These calculated values have been blurred a little, so none is exact

According to approximate DFT-HSE06, a defect pair of carbon on the silicon site and fluorine incorporated on the carbon sublattice in 4H-SiC has a binding energy (positive if they attract) (C_Si(0) + F_C(0) → C_Si–F_C(0)) of 2 eV.
At the approximate DFT-HSE06 level, a defect pair of lithium incorporated on the gallium sublattice and oxygen incorporated on the nitrogen sublattice in wurtzite GaN in P63mc shows a binding energy (positive if they attract) (Li_Ga(-1) + O_N(+1) → Li_Ga–O_N(0)) of 1.15 eV.
According to approximate DFT-HSE06, a defect pair of hafnium incorporated on the indium sublattice and a zinc monovacancy in monoclinic ZnGaInO4 in P2/m (ordered alloy) has a binding energy (positive if they attract) (Fermi level at the conduction band's bottom) of 0.84 eV.
According to approximate DFT-HSE06, a defect pair of silicon incorporated on the aluminum sublattice and tellurium incorporated on the arsenic sublattice in zinc-blende AlAs has a binding energy (positive if they attract) (Si_Al(+1) + Te_As(+1) → Si_Al–Te_As(+2)) of -0.26 eV.
At the approximate DFT-HSE06 level, a defect pair of gallium incorporated on the silicon sublattice and the lithium interstitial in quartz (SiO2) in P3221 (remark: Ga_Si–Li_i(-2) can rearrange into a lower defect; the host may rearrange around Ga_Si–Li_i(-2); some electrons of Ga_Si–Li_i(-2) may be the host's own; Ga_Si–Li_i can rearrange into a lower defect) shows a transition level above valence band (0/-2) of 7.05 eV.
According to approximate DFT-HSE06, a defect pair of magnesium incorporated on the zirconium sublattice and nitrogen incorporated on the oxygen sublattice in monoclinic ZrO2 in P21/c has a binding energy (positive if they attract) (Mg_Zr(-2) + N_O(+2) → Mg_Zr–N_O(0)) of 1.6 eV.
At the approximate DFT-HSE06 level, N migration by the vacancy mechanism in Y2O3 in Ia-3 (bixbyite, on O's site, paired with a vacancy of O, charge -1) (remark: At the highest saddle the closed shell isn't the lowest electronic state) shows a migration barrier (in all three dimensions) of 2.41 eV.
According to approximate DFT-r2SCAN, interstitial tin diffusion in β-Si3N4 (neutral) has a migration barrier (along [0 0 1]) of 0.02 eV.